Formula; Space group; Method; Bulk modulus B [GPa]
tetragonal SrAgTeSe2O8; P422; ML-r2SCAN meta-GGA; 48.5
AlAsO3; C2/m; ML-r2SCAN+U; 75
cubic ScTiY6; Fm-3m; ML-r2SCAN meta-GGA; 42.9
C4H9N4Sb; P-1; ML-r2SCAN+rVV10; 11.9
monoclinic La6Sb3P2Te; C2/m; ML-r2SCAN+rVV10; 64
monoclinic La2Ta2O7I2; C2/m; ML-r2SCAN meta-GGA; 58
orthorhombic SrCu; Cmmm; ML-r2SCAN meta-GGA; 28.2
monoclinic CuH10C4N6O7; C2/m; ML-r2SCAN+rVV10; 28.4